-- ML-estimated thermal conductivity k of Ce1 N12 Os4 is 8 W/(m K)
Among its properties, ErIrSn has an ML-estimated thermal conductivity λ of 8.9 W m⁻¹ K⁻¹.
The ML-estimated total thermal conductivity associated with Tl<sub>3</sub>V<sub>0.6</sub>Sb<sub>0.4</sub>Se<sub>4</sub> is 0.218 W/mK.
The tabulated ML-estimated thermal conductivity of Rb2YbLuF8 (space group I41/a) is 1.55 W m⁻¹ K⁻¹.